Machine-learning estimates, not calculations

Task: estimate the estimated HSE06 hybrid DFT result for F on Si's site next to Mn on Si's site in 4H-SiC (P63mc).
Answer: pairing energy (neutral pair from neutral constituents, isolated defects minus complex) 1.72 eV